Values estimated by a neural network for possibly hypothetical materials (not calculations)

## CuIrTeO6 [P21212]
ML-r2SCAN+rVV10 results
first-moment Debye temperature: 721 K